Surrogate-model predictions for real and hypothetical materials

When the tetragonal AgAlSe₂(101)/tetragonal AlGaAs₂(100) [zincblende (110)] heterojunction is calculated with ML-r2SCAN+rVV10 with HSE06 band edges, the valence band lineup (AgAlSe₂ measured from AlGaAs₂) is -0.7 eV. When a S dopant on an As site in ZnAs₂ (zinc diarsenide) (space group P4₃2₁2, no. 96) is calculated with ML-HSE06 hybrid DFT (remark: further charges may be stable), the E(1+/0) - E_VBM is 1.2 eV. When Mo in Pd at 750 K is calculated with ML-r2SCAN meta-GGA, the GB segregation free energy is -0.2 eV. When a-Ge₀.₄₉Si₀.₀₆Se₀.₂₁S₀.₂₄ is calculated with ML-r2SCAN+D3 (remark: a learned potential made the glass), the estimated E_g excluding tail states is 1.5 eV. When a-Y₀.₄₂Si₀.₃₇Al₀.₂₁O₁.₆₈₅ is calculated with ML-r2SCAN meta-GGA (remark: a learned potential made the glass), the static relative permittivity is 11. We ran ML-r2SCAN meta-GGA on In₆IrBa₂ (space group P3̄m1, no. 164) and found that its G is 21 GPa. When Zn2PbTi3(PO4)6 (space group P1) is calculated with ML-r2SCAN+U, the formation enthalpy is -2.6 eV/atom. We ran ML-r2SCAN+rVV10 on Sr₆Ge₂ON (space group Fm3̄m, no. 225) and found that its estimated energy band gap is 0.0 eV. When Cd₀.₂₅Mg₀.₇₅S₀.₃₇₅Se₀.₃₁₂₅Te₀.₃₁₂₅/InAs grown on GaSb(110) is calculated with ML-HSE06 + spin-orbit coupling (remark: this method failed a lab check), the conduction band lineup (InAs measured from Cd₀.₂₅Mg₀.₇₅S₀.₃₇₅Se₀.₃₁₂₅Te₀.₃₁₂₅) is -1.0 eV. We ran an ML model of the study of adsorption in HSE06 (starting from r2SCAN's structures) on the (31-1) surface of InV3O9 (space group C2/c) and found that its E_ads of OH (HSE06) is 1.9 eV. When Mg and Cu on each other's sites in Au₆CuMg₅ (space group Immm, no. 71) (charge: 0) is calculated with ML-r2SCAN meta-GGA, the formation energy of a close antisite pair is 0.0 eV. When Si and Sc on each other's sites in ScSiO3 (space group P21/c) (charge: 0) is calculated with ML-r2SCAN meta-GGA, the formation energy of a close antisite pair is 4.0 eV. We ran ML-r2SCAN+U+rVV10 on FrRbMg2Cl6 (space group P63/mmc) and found that its formation enthalpy is -2.2 eV/atom. We ran ML-r2SCAN meta-GGA on ScTiRu2 (space group P4/mmm) and found that its plasma frequency ω_p is 6.1 eV. When amorphous silicon magnesium oxynitride (Mg/(Si+Mg) = 0.17, N/(N+O) = 0.5) is calculated with ML-r2SCAN+rVV10 (remark: a learned potential made the glass), the formation energy is -2.0 eV/atom. We ran ML-r2SCAN meta-GGA on wakefieldite (yttrium vanadate) and found that its mean linear CTE at room temperature is 4 ppm/°C.